Surrogate-model predictions

{"formula": "monoclinic zirconia", "case": "substitutional Ba impurity at the Zr site complexed with H in an interstitial position (Ba_Zr–H_i)", "xc": "ML-predicted HSE", "remark": "shallow levels aren't counted", "transition level below conduction band (+2/+1) [eV]": 4.69}
{"formula": "Si2N2O", "sg": "Cmc21", "case": "Ga on N's site next to Lu on Si's site", "xc": "ML-estimated HSE", "remark": "shallow levels aren't counted", "transition level below conduction band (-2/-3) [eV]": 0.94}